Surrogate-model predictions

Formula; Functional; Remark; Work of separation W_sep [J/m²]
nickel(100)/dinickel silicide (100) junction; ML-predicted r²SCAN+rVV10; -; 4.32
Cmcm YGe3(001) on Pm-3n Mo3Ge(111); ML-predicted r²SCAN+rVV10; -; 3.49
Fm-3m Ir(110) on P63/mmc LiO(10-10); ML-predicted r²SCAN+rVV10; this method failed a lab check: work of separation; 0.99
iron palladium (101)/magnesium telluride (10-10) junction; ML-predicted r²SCAN+rVV10; this method failed a lab check: work of separation; 1.17
I4/mmm NbPd3(112) on Pnma ZrGe(010); ML-predicted r²SCAN+rVV10; -; 3.25
hexagonal cobalt(0001)/ScAuSn(110) junction; ML-predicted r²SCAN+rVV10; this method failed a lab check: work of separation; 3.09
P-6m2 WN(10-10) on Pm-3m PbTiO3(110); ML-predicted r²SCAN+rVV10; this method failed a lab check: work of separation; 0.94
Fm-3m Ag(110) on Pm-3m HoMg(110); ML-predicted r²SCAN+rVV10; -; 2.27
lithium(110)/chromium(111) junction; ML-predicted r²SCAN+rVV10; -; 2.08
zirconium silicon sulfide (001)/ferroelectric orthorhombic hafnium oxide (110) junction; ML-predicted r²SCAN+rVV10; this method failed a lab check: work of separation; 0.61
Pt2Ge(10-10)/barium zinc oxysulfide (110) junction; ML-predicted r²SCAN+rVV10; this method failed a lab check: work of separation; 1.37
tungsten disilicide (101)/barium carbonate (001) junction; ML-predicted r²SCAN+rVV10; this method failed a lab check: work of separation; 0.38
nickel monoaluminide (110) on top of molybdenum disilicide-structured molybdenum disilicide (110); ML-predicted r²SCAN+rVV10; this method has passed no lab check, and failed one on pairs that react; 3.36
Im-3m K(110) on Fm-3m TaC(100); ML-predicted r²SCAN+rVV10; -; 0.74
P42/mnm IrO2(101) on Pnma PtSi(011); ML-predicted r²SCAN+rVV10; -; 2.9
tungsten carbide (10-11)/Pt3Si(10-1) junction; ML-predicted r²SCAN+rVV10; -; 4.38
Mo3B2(110)/chromium disilicide (10-10) junction; ML-predicted r²SCAN+rVV10; this method failed a lab check: work of separation; 5.15
dirhodium phosphide (110)/YPt2(110) junction; ML-predicted r²SCAN+rVV10; -; 3.36
V3B4(001)/silicon(110) junction; ML-predicted r²SCAN+rVV10; this method failed a lab check: work of separation; 4.03
P-3m1 SrMg2Bi2(10-11) on P-3m1 Ce2N2Se(01-11); ML-predicted r²SCAN+rVV10; -; 0.82
P43212 Y2Ge2O7(001) on P42/mnm MgSb2O6(001); ML-predicted r²SCAN+rVV10; -; 2.01
palladium(111)/cadmium telluride (111)A junction; ML-predicted r²SCAN+rVV10; this method failed a lab check: work of separation; 1.5
Cu3Al(100)/hafnium ditelluride (0001) junction; ML-predicted r²SCAN+rVV10; -; 0.76
ZrRh3(111)/YbPd(110) junction; ML-predicted r²SCAN+rVV10; -; 3.14